# Learned estimates of DFT results (not simulated directly)

| compound | symmetry | method | electron band mass [m_0] |
|---|---|---|---|
| Rb2Li2ThTe4 | C2/m | ML-r2SCAN+rVV10 | 0.72 |
| Na2Co2WO6 | R3m | ML-r2SCAN+U | 3.9 |
| RaBe2N2 | I4/mcm | ML-DFT (r2SCAN) | 0.39 |
| Ba9Y2Ge6S24 | R-3 | ML-DFT (r2SCAN) | 2.04 |